Surrogate-model predictions (not simulated directly):

[ML-r2SCAN+rVV10] Rb₂ScSbSe₄ (space group No. 11), (11-3)-oriented surface: surface energy σ = 0.35 J/m^2
[ML-r2SCAN] ZnCuSb (space group No. 120), (001)-oriented surface: surface energy σ = 0.49 J/m^2